# Learned estimates of DFT results for known or invented materials

ML-DD-r2SCANH with spin-orbit coupling run on Sb3VO7 (space group P-1) finished: DD-r2SCANH minimum direct gap minus fundamental gap = 0.081 eV
ML-DD-r2SCANH with spin-orbit coupling run on K2NaLaH6 (potassium sodium lanthanum hydride) (space group Fm-3m) finished: DD-r2SCANH minimum direct gap minus fundamental gap = 0.128 eV
ML-DD-r2SCANH with spin-orbit coupling run on ordered Ga0.5In0.5Br3 (space group Pmn2_1) finished: DD-r2SCANH minimum direct gap minus fundamental gap = 0.005 eV
ML-DD-r2SCANH run on Nd4Na5Si4O16F (space group I-4) (remark: 4f levels left out) finished: DD-r2SCANH minimum direct gap minus fundamental gap = 0.031 eV
ML-DD-r2SCANH with spin-orbit coupling run on NaHgBr3 (sodium mercury bromide) (space group Pnma) finished: DD-r2SCANH minimum direct gap minus fundamental gap = 0.010 eV
ML-DD-r2SCANH with spin-orbit coupling run on Ca2CdAs2 (calcium cadmium arsenide) (space group P3m1) finished: DD-r2SCANH minimum direct gap minus fundamental gap = 0.000 eV
ML-DD-r2SCANH with spin-orbit coupling run on K3Sr2PaO6 (potassium strontium protactinium oxide) (space group C2/m) finished: DD-r2SCANH minimum direct gap minus fundamental gap = 0.057 eV
ML-DD-r2SCANH with spin-orbit coupling run on Ba3SnO5 (space group I4/mcm) finished: DD-r2SCANH minimum direct gap minus fundamental gap = 0.001 eV
ML-DD-r2SCANH with spin-orbit coupling run on Ba3SnTe (barium tin telluride) (space group Pnma) finished: DD-r2SCANH minimum direct gap minus fundamental gap = 0.022 eV
ML-DD-r2SCANH with spin-orbit coupling run on Ag2CaSiO4 (space group I222) finished: DD-r2SCANH minimum direct gap minus fundamental gap = 0.600 eV
ML-DD-r2SCANH with spin-orbit coupling run on Na2SrV4O12 (space group P4/nbm) finished: DD-r2SCANH minimum direct gap minus fundamental gap = 0.011 eV
ML-DD-r2SCANH with spin-orbit coupling run on CdRbGeSe2 (space group P-1) finished: DD-r2SCANH minimum direct gap minus fundamental gap = 0.100 eV